Machine-learning estimates, not calculations

We ran ML-predicted HSE06 on Co at an interstitial site adjacent to Ga incorporated on the C sublattice (Co_{i}–Ga_{C}) in beta-silicon carbide (remark: shallow levels aren't counted) and found that its trap level E_t − E_v (+/0) is 1.34 eV. When Te incorporated on the O sublattice adjacent to Ca incorporated on the Hf sublattice (TeO–CaHf) in monoclinic hafnium oxide is calculated with ML-estimated HSE06 (remark: shallow levels aren't counted), the trap level E_t − E_v (2+/0) is 1.86 eV. We ran ML-HSE06 on Mo incorporated on the Ga sublattice adjacent to Mg incorporated on the Ga sublattice (MoGa–MgGa) in monoclinic gallium oxide (remark: shallow levels aren't counted) and found that its trap level E_t − E_v (0/−) is 3.6 eV. When Cr at an interstitial site adjacent to a monovacancy (Cr_{i}–Vac_{Si}) in diamond cubic silicon in Fd-3m, #227 is calculated with ML-estimated HSE06 (remark: shallow levels aren't counted), the trap level E_t − E_v (+/0) is 0.27 eV. We ran ML-estimated HSE06 on interstitial K next to interstitial O in α-Al2O3 in R-3c (remark: shallow levels aren't counted) and found that its trap level E_t − E_v (2+/+) is 0.77 eV.